Estimates, from a fitted model

# ML-estimated volume per atom V₀ [Å³]; ML-estimated enthalpy of formation from the elements [eV atom⁻¹]
UPAs: 20.0, -0.96
gallium uranium oxide Ga4UO2: 16.03, -1.39
intermetallic ThAg1.96Au0.04: 22.5, -0.19
monoclinic Mo2U2O17N2 (P2_1/c): 16.13, -1.94
intermetallic NpCu: 19.35, -0.07
orthorhombic intermetallic UMnSn (Imm2): 21.0, -0.27
BrH6LiN2Th3: 13.59, -1.11
Po2Cu3As: 22.0, 0.01